Estimates for ideal, clean interfaces

With ML-r²SCAN+rVV10, we obtain for a film of bcc Ta(110) on hexagonal Be(0001) an interface separation energy of 4.3 J/m².
With ML-r²SCAN+rVV10, we obtain for a film of β′-TaRu(101) on rock-salt ThP(100) an interface separation energy of 2.61 J/m².
Calculations on P63/mmc Nb2GaC(0001) on Fm-3m CdF2(110) with ML-r²SCAN+rVV10 (remark: this method failed a lab check: work of separation) yield an interface separation energy of 2.76 J/m².
With ML-r²SCAN+rVV10, we obtain for a film of cubic YP(100) on cubic ZnSe2(100) (remark: this method failed a lab check: work of separation) an interface separation energy of 0.77 J/m².
With ML-r²SCAN+rVV10, we obtain for R-3m Sb(0001) on P63mc ZnS(0001)A (remark: this method failed a lab check: work of separation) an interface separation energy of 0.46 J/m².
With ML-r²SCAN+rVV10, we obtain for a film of A15 Nb3Au(110) on Cu3Au-type PaIr3(110) an interface separation energy of 5.98 J/m².
With ML-r²SCAN+rVV10, we obtain for a film of CsCl-type YbIn(110) on tetragonal CuGaS2(110) (remark: this method failed a lab check: work of separation) an interface separation energy of 1.56 J/m².
Calculations on a film of monoclinic Ta6S(10-1) on vacancy-ordered double perovskite Cs2ZrCl6(110) with ML-r²SCAN+rVV10 (remark: this method failed a lab check: work of separation) yield an interface separation energy of 0.59 J/m².
Calculations on I4/mmm Sr2ZnN2(001) on Pnnm CaCl2(110) with ML-r²SCAN+rVV10 yield an interface separation energy of 0.36 J/m².
With ML-r²SCAN+rVV10, we obtain for a film of tetragonal MoSi2(001) on fcc Al(100) an interface separation energy of 2.36 J/m².
Calculations on a film of cubic YPd3(100) on cubic SrPd2(111) with ML-r²SCAN+rVV10 yield an interface separation energy of 2.33 J/m².
Calculations on Fm-3m Co(111) on C2/c Pd5B2(201) with ML-r²SCAN+rVV10 yield an interface separation energy of 3.51 J/m².
With ML-r²SCAN+rVV10, we obtain for a film of tetragonal Mo5Si3(100) on rhombohedral AlF3(01-12) (remark: this method failed a lab check: work of separation) an interface separation energy of 0.59 J/m².
With ML-r²SCAN+rVV10, we obtain for a film of MAX-phase Zr2InN(0001) on orthorhombic Ta3N5(110) (remark: this method failed a lab check: work of separation) an interface separation energy of 3.62 J/m².
Calculations on a film of rhombohedral NaYS2(0001) on TiSi2-type RuAl2(001) with ML-r²SCAN+rVV10 yield an interface separation energy of 0.47 J/m².
Calculations on Pm-3m TmIn3(100) on Pnma GaO2H(100) with ML-r²SCAN+rVV10 (remark: this method failed a lab check: work of separation) yield an interface separation energy of 1.13 J/m².